Surrogate-model predictions for known or invented materials (not simulated directly).

- hexagonal Mg$_7$Bi in P$\bar{6}$m2: ML-HSE06 predicted band gap 0.0 eV